Estimates, from a fitted model

For each compound: ML-estimated thermal expansion coefficient α [10⁻⁶/K]; ML-estimated Debye temperature [kelvins]; ML-estimated heat of formation [eV/atom]; ML-estimated thermal conductivity λ [W/(m K)]
Hf₃SnS₈ 11, 233, -1.44, 3.64
ScGaSO₆ 7.2, 527, -2.42, 4.09
Al₂As 14, 354, -0.28, 28.4
Cu₀.₀₂Mg₀.₉₈O 12, 910, -3.06, 26.9
Co₃(AsO₄)₂·8H₂O 20, 440, -1.17, 1.75
cubic Pt₂SnO₄ (Fd3̄m, cubic) 5.8, 342, -1.05, 14.3
Gd₃RhO₆ 9, 382, -3.10, 2.70
YBe13 9, 1009, -0.18, 59
Ca2ZrO4 11, 563, -3.58, 4.23
RbTaB2O6 12, 362, -2.79, 2.96
Ce2Ge2SO9 9, 404, -2.59, 2.68
Zr₂AlC₀.₃₂O₀.₆₈ 9, 466, -1.42, 16.0
F2Ta 9, 284, -2.29, 5.0
Ni₃Nb₂O₈ 9, 504, -2.13, 3.34
KYbSi₃Mo₂O₁₄ 7.3, 421, -2.79, 3.22
Ca4DyBi3O10 11, 313, -2.50, 1.29
Bi₂Pd₂O₇ 8, 363, -0.86, 3.80
EuNa₂Si₄ 20, 293, -0.29, 2.36
Ce₃Ag₃H₂C₂S₈ 14, 230, -1.03, 0.90
SrTi₀.₈₅Sn₀.₁₅O₃ 10, 516, -3.32, 4.00
Ba₃Cr₂Fe₄Ge₃O₁₈ 8, 403, -2.26, 2.35
ScCo₃ 12, 358, -0.27, 25.3
NbBr₃O 25, 154, -1.53, 0.88
Y2.98Sr0.02GaO6 10, 486, -3.54, 4.18
PbSiO₄ 6.1, 366, -1.94, 7.3
monoclinic SeC₁.₆Hf₀.₄ (C2/c, monoclinic) 15, 213, -0.14, 7.6
Na₄Bi₂O₅ 23, 264, -1.52, 1.72
Ag₀.₈₈Rh₀.₁₂ 16, 234, 0.05, 113
Pb0.58Cd0.42Te 18, 151, -0.39, 0.51
monoclinic KEr(WO₄)₂ 10, 316, -2.71, 2.93